1. HfSc [No. 51]: ML-DFT (r2SCAN) resistivity at 300 K 72 μΩ cm
2. Sc4Sb3Se [No. 65]: ML-DFT (r2SCAN) resistivity at 300 K 22.4 μΩ cm
3. Sc3MnSi5Ru2 [No. 111]: ML-DFT (r2SCAN) resistivity at 300 K 82 μΩ cm
4. Zn2Cu2Ba [No. 139]: ML-DFT (r2SCAN) resistivity at 300 K 27.0 μΩ cm
5. Ru7LiN2 [No. 160]: ML-DFT (r2SCAN) resistivity at 300 K 18.3 μΩ cm
6. SrMg4Au5 [P4/mmm]: ML-DFT (r2SCAN) resistivity at 300 K 11.6 μΩ cm
7. Rh2ZnIn [I4/mmm]: ML-DFT (PBEsol) resistivity at 300 K 3.83 μΩ cm
8. LuB [Pc]: ML-DFT (r2SCAN) resistivity at 300 K 41.4 μΩ cm
9. Ni2SmP2 [No. 139]: ML-DFT (r2SCAN) resistivity at 300 K 19.7 μΩ cm
10. PdEu2Ge [No. 38]: ML-PBEsol + SOC resistivity at 300 K 65 μΩ cm
11. CdYb2Ge2 [No. 127]: ML-DFT (r2SCAN) resistivity at 300 K 31.5 μΩ cm
12. FeLuGe2 [No. 10]: ML-DFT (r2SCAN) resistivity at 300 K 62 μΩ cm
13. ZrWCo [Pnma]: ML-DFT (r2SCAN) resistivity at 300 K 55 μΩ cm
14. HgIn [No. 2]: ML-DFT (PBEsol) resistivity at 300 K 15.3 μΩ cm
15. Ba3MgAg3 [C2/m]: ML-DFT (PBEsol) resistivity at 300 K 82 μΩ cm
16. Sc5SiSe4 [No. 87]: ML-DFT (r2SCAN) resistivity at 300 K 27.0 μΩ cm
17. Cu2NiGeO4 [Fmm2]: ML-DFT (PBEsol) resistivity at 300 K 39.3 μΩ cm
18. Ni3Li2Na2N5 [No. 194]: ML-DFT (r2SCAN) resistivity at 300 K 41.3 μΩ cm
19. SnAlTi6N2 [No. 119]: ML-DFT (r2SCAN) resistivity at 300 K 70 μΩ cm
20. NbGe5 [No. 64]: ML-DFT (r2SCAN) resistivity at 300 K 43.0 μΩ cm
21. La2Pd5Ga3 [Ibam]: ML-DFT (PBEsol) resistivity at 300 K 91 μΩ cm
22. Mg3La [No. 166]: ML-DFT (r2SCAN) resistivity at 300 K 46.1 μΩ cm
23. NbAl8InIrRh3Au [I-4m2]: ML-DFT (r2SCAN) resistivity at 300 K 17.9 μΩ cm
24. ZnSc2N [No. 28]: ML-DFT (r2SCAN) resistivity at 300 K 54 μΩ cm